Surrogate-model predictions for known or invented materials

Within ML-r²SCAN, ordered ZnSn₀.₅Ge₀.₅P₂ (I-4, tetragonal) is found to have a static permittivity of 12.5.

Within ML-r2SCAN+U+rVV10 and HSE06, Mg₄Ni₂MnO₈ (magnesium nickel manganese oxide) (Pmmn, orthorhombic) is found to have a static permittivity of 10.2.

RbAlP₂Se₇ (P2₁, monoclinic) was studied in ML-r2SCAN and r2SCAN+rVV10, where its static permittivity equals 8.3.

GaNbWS₅ (gallium niobium tungsten sulfide) (P1, triclinic) was studied in ML-r2SCAN and r2SCAN+rVV10, where its static permittivity equals 12.7.

BaGa₂SiS₆ (P1, triclinic) was studied in ML-r2SCAN+rVV10 and PBEsol+U, where its static permittivity equals 12.6.

BaMnIrO6 (P312) was studied in ML-r2SCAN+U and HSE06, where its static permittivity equals 15.5.

UOF4 (R3m) was studied in ML-PBEsol+U, where its static permittivity equals 6.6.

Within ML-r2SCAN+U and HSE06, SrMnSiO4(OH) (P1) is found to have a static permittivity of 10.1.

Within ML-r2SCAN+U, FeVO₃ (iron vanadium oxide) (P2₁/c, monoclinic) is found to have a static permittivity of 25.9.

ordered Ba₁.₅SrCa₁.₅CdO₅ (Pmn2₁, orthorhombic) was studied in ML-r²SCAN, where its static permittivity equals 18.6.

Sr₂GaTaO₆ (strontium gallium tantalate) (P2₁/c, monoclinic) was studied in ML-r²SCAN, where its static permittivity equals 25.6.

Within ML-r²SCAN, ordered SrZn₂As₀.₅P₁.₅ (P2/m, monoclinic) is found to have a static permittivity of 19.6.

Within ML-r²SCAN, OsPS (P21/c) is found to have a static permittivity of 21.2.

Co2P4I4O21 (Pmmn) was studied in ML-r2SCAN and r2SCAN+rVV10, where its static permittivity equals 9.0.

Na8SnSi6O18 (R-3m) was studied in ML-r2SCAN and HSE06, where its static permittivity equals 7.5.

FrRb2Ba3Bi3Br12Cl6 (P21/c) was studied in ML-r2SCAN and r2SCAN+rVV10, where its static permittivity equals 9.9.